ML estimates for real and hypothetical materials.

ML-r2SCAN run on La₁₅In₃CoSn₂ (P1, triclinic) finished: formation energy per atom = -0.40 eV atom⁻¹